# ML estimates

triclinic Mn<sub>6</sub>Be<sub>4</sub>Br<sub>5</sub>Cl<sub>15</sub> [P1]
functional: ML-r2SCAN+U+rVV10
electron effective mass: 13.7 mₑ

monoclinic CaLaPd [C2/m], V<sub>Pd</sub> (q = 0), at the Pd-rich extreme
functional: ML-DFT-r2SCAN
formation energy E<sub>f</sub>: 1.91 eV

hexagonal Ca<sub>2</sub>AgBiO<sub>10</sub> [P6<sub>3</sub>/m]
functional: ML-DFT-r2SCAN
enthalpy of formation: -1.10 eV per atom

hexagonal Mg<sub>5</sub>Cd<sub>2</sub>Ga<sub>2</sub>Tc<sub>2</sub>O<sub>14</sub> [P6<sub>3</sub>/mmc], Mg<sub>i</sub>
functional: ML-r2SCAN with HSE06 band edges
remark: further charges may be stable
(0/+1) level relative to the valence band maximum: 2.71 eV

orthorhombic Mg<sub>4</sub>CuAu<sub>3</sub> [Pmmn], V<sub>Cu</sub> (q = 0), at the Cu-rich extreme
functional: ML-DFT-r2SCAN
formation energy E<sub>f</sub>: 0.27 eV

Si(111) contacted by ZrB<sub>2</sub>, with interfacial Ca
functional: ML-DFT-r2SCAN
interface energy per unit area: 1.31 J/m^2

amorphous Al50Si50 oxynitride with 29% N
functional: ML-DFT-r2SCAN
remark: a learned potential made the glass
static dielectric constant ε<sub>0</sub>: 7.43

trigonal Gd<sub>2</sub>Tl<sub>2</sub>Zn<sub>3</sub>Ag [P-3m1]
functional: ML-OFR2
estimated VBM–CBM gap: 0.00 eV